Surrogate-model predictions

According to estimated r2SCAN+rVV10, Ho(0001) (P63/mmc) on Sr3V2O8(0001) (R-3m) (remark: this method failed a lab check: work of separation) has a work of separation of 1.32 J/m². At the estimated r2SCAN+rVV10 level, PdTe2(0001) (P-3m1) on Ag2F(01-11) (P-3m1) shows a work of separation of 0.99 J/m². At the estimated r2SCAN+rVV10 level, Rh2P(111) (Fm-3m) on Na2HgO2(001) (I4/mmm) (remark: this method failed a lab check: work of separation) shows a work of separation of 0.72 J/m². According to estimated r2SCAN+rVV10, La2O3(0001) (P-3m1) on BaPdS2(010) (Cmcm) has a work of separation of 0.66 J/m².